monoclinic Zn4TlBiAs4 (zinc thallium bismuth arsenide) (P2/m)
functional: ML-r2SCAN+rVV10
formation energy per atom: -0.1 eV per atom

monoclinic La2TiN3 (lanthanum titanium nitride) (C2/c)
functional: ML-r²SCAN
predicted bandgap energy: 0.0 eV

rhombohedral Be2Zr2SiC4 (R-3m)
functional: ML-HSE06
predicted bandgap energy: 0.0 eV

In0.4375Ga0.5625As/GaP0.375Sb0.625 on MgS0.5Se0.5(110)
functional: ML-HSE06 + SOC
remark: this method failed a lab check
conduction band offset of the second layer with respect to the first layer: 0.6 eV

orthorhombic Ca3P2 (calcium phosphide) (Pnma)
functional: ML-r²SCAN
elastic shear modulus: 31 GPa

K2Mn3IrC4O16 (P21/c)
functional: ML-r2SCAN+U
CBM effective mass: 6 m0

non-crystalline hafnium zirconium lanthanum oxynitride (Zr/(Hf+Zr+La) = 0.17, La/(Hf+Zr+La) = 0.07, N/(N+O) = 0.42)
functional: ML-r²SCAN
remark: a learned potential made the glass
zero-frequency dielectric constant: 25

hexagonal GdBi2Al3O9 (gadolinium bismuth aluminum oxide) (P63cm)
functional: ML-r²SCAN
formation energy per atom: -2.7 eV per atom